{"compound": "InBiO3", "space_group": "Pnma", "system": "(100) surface, from the bulk band edges", "method": "ML-r2SCAN+U", "VBM depth below vacuum [eV]": 6.15}
{"compound": "TaC on top of ZnO(10-10)", "method": "ML-DFT (r2SCAN)", "interfacial energy γ [J m⁻²]": -0.13}
{"compound": "Ta7As8", "space_group": "Fm-3m", "method": "ML-DFT (r2SCAN)", "E_f [eV/atom]": -0.39}
{"compound": "Se54Ga30S16 glass", "method": "ML-r2SCAN+D3", "remark": "a learned potential made the glass", "predicted E_gap (excl. tail states) [eV]": 1.73}
{"compound": "PaBa2Ag3S6", "space_group": "C2/m", "method": "ML-hybrid DFT (HSE06)", "predicted VBM–CBM gap [eV]": 2.43}
{"compound": "NiSi2(110) contact to 1L WSi2N4", "method": "ML-r2SCAN+rVV10", "work of separation without relaxation [J m⁻²]": 0.34}
{"compound": "Si0.03C0.89N0.04H0.04 glass (ρ = 3.173 g/cm³)", "method": "ML-r2SCAN+rVV10", "remark": "a learned potential made the glass", "energy of formation ΔE_f [eV/atom]": 0.55}
{"compound": "Cs4MnInH12Pt2", "space_group": "Cm", "method": "ML-DFT (r2SCAN)", "E_f [eV/atom]": -0.30}
{"compound": "Sr3V2O8(0001) (R-3m) covered by AlAs(110) (F-43m)", "method": "ML-r2SCAN+rVV10 with HSE06 band edges", "valence-band edge of AlAs above that of Sr3V2O8 [eV]": 2.23}
{"compound": "B60H24W16 glass (ρ = 2.402 g/cm³)", "method": "ML-r2SCAN+rVV10", "remark": "a learned potential made the glass", "energy of formation ΔE_f [eV/atom]": 0.18}
{"compound": "Te55Ag24Ge21 glass", "method": "ML-r2SCAN+rVV10", "remark": "a learned potential made the glass", "energy of formation ΔE_f [eV/atom]": 0.03}
{"compound": "SiS2(010) (Ibam) covered by CaGeN2(101) (I-42d)", "method": "ML-r2SCAN+rVV10 with HSE06 band edges", "valence-band edge of CaGeN2 above that of SiS2 [eV]": 2.55}